Estimated by a model fitted to DFT

## Ge in Fd-3m, C migration by the interstitial mechanism, diamond-cubic, charge +2
ML-predicted r2SCAN results
migration energy: 0.5 eV

## SiC, Sr_Si bound to a nearest-neighbour Si vacancy in charge state +2, 4H
ML-predicted HSE06 results
diffusion barrier: 5.32 eV

## ZrO2 in P21/c, Fe hopping via vacancies, monoclinic, on Zr's site, paired with a vacancy of Zr, charge -5
surrogate HSE06 results
kinetic barrier to long-range diffusion: 2.28 eV

## quartz-type GeO2, mobile interstitial P in charge state +3
ML-predicted r2SCAN results
activation energy for migration: 1.61 eV